ML estimates for possibly hypothetical materials

[ML-r²SCAN with HSE06 band edges] VIr3 contact on GaN (000-1) (remark: this method failed a lab check): Schottky barrier height for electrons = 1.35 eV
[ML-r²SCAN with HSE06 band edges] MgPd contact on AlGaN2 (10-10) (remark: this method failed a lab check): Schottky barrier height for electrons = 2.10 eV